# Machine-learning estimates (not calculations)

crystal & method & remark & metal gate effective work function [eV] \\
\hline
crystalline HfTiC$_2$/a-ZrO$_2$ & ML-r²SCAN & a learned potential made the glass; this method failed a lab check & 4.6 \\
crystalline CrPt/a-ZrO$_2$ & ML-r²SCAN & a learned potential made the glass; this method failed a lab check & 4.4 \\